Approximate values: calculated results with some random noise added.

We consider interstitial Zr (Zr$_{\mathrm{i}}$) diffusion in tetragonal TiO$_{2}$ (P4$_{2}$/mnm, rutile, net charge +4) (remark: In r2SCAN a form with the displaced host atom further from the guest, or the host further rearranged, lies up to 0.5 eV below the lowest compact form), for which the approximate hybrid DFT (HSE06) ΔE$_{m}$ ([0 0 1] direction) is 1.40 eV.
With the approximate DFT (r2SCAN) functional, the free energy change per solute atom on segregation from the bulk to grain boundaries for Ga dissolved in Al at 450 K works out to -0.34 eV.
The impurity transfer energy from bulk GaAs to bulk In$_{0.25}$Ga$_{0.75}$As obtained with approximate DFT (r2SCAN) for Mg in place of Ga or In at the interface of In0.25Ga0.75As on GaAs(001) (1.56×10¹⁴ per cm²) is -0.25 eV.
The approximate hybrid DFT (HSE06) data give the E$_{m}$ (3D) for vacancy-assisted diffusion of substitutional Sn on Si sites in cubic SiC (F-43m, 3C, singly positive, unpaired electrons: 1) as about 7.61 eV.
Approximate r2SCAN+rVV10 with HSE06 band edges CBO (Bi$_{2}$Se$_{3}$ relative to PbI$_{2}$) for Bi$_{2}$Se$_{3}$/PbI$_{2}$ bilayer: about -1.29 eV.
The entry for interstitial Au (Au$_{\mathrm{i}}$) diffusion in hexagonal BN (P6$_{3}$/mmc, hexagonal, singly negative) records the approximate DFT (r2SCAN) migration barrier in the (0 0 1) plane as 0.18 eV.
The short answer is that the approximate hybrid DFT (HSE06) energy with respect to the main interfacial site when replacing Ge in the first atomic layer of germanium for Se in place of Ge at the interface of GaAs on Ge(110) (1.46×10¹⁴ per cm²) is 0.0 eV.
Checked the approximate DFT (r2SCAN) E$_{m}$ (3D) for interstitial He (He$_{\mathrm{i}}$) diffusion in tetragonal TiO$_{2}$ (I4$_{1}$/amd, anatase, net charge 0) and got 0.43 eV.
This section concerns Ag on Zn's site next to Al on Zn's site in wurtzite ZnO (P63mc), whose lowest energy found at a separation of 4.56 Å relative to the nearest-neighbor pair (charge state 0) in approximate DFT (r2SCAN) is about 0.28 eV.
The maximum saddle-point energy of jumps in which the solute moves obtained with approximate hybrid DFT (HSE06) for vacancy-assisted diffusion of substitutional P on Te sites in cubic CdTe (F-43m, zinc-blende, singly positive) is about 2.08 eV.
Our approximate r2SCAN with hybrid band edges estimate of the valence-edge offset (barrier for holes) for amorphous Ga0.6Zr0.4O1.7 on GaN (remark: a learned potential made the glass) is 0.75 eV.
The approximate hybrid DFT (HSE06) number for the E$_{CBM}$ - E(0/−2) of the (Li$_{\mathrm{i}}$ + N$_{\mathrm{O}}$) complex in monoclinic HfO$_{2}$ (P2$_{1}$/c) (remark: some electrons of N_O–Li_i(-2) may be the host's own) is about 0.5 eV.
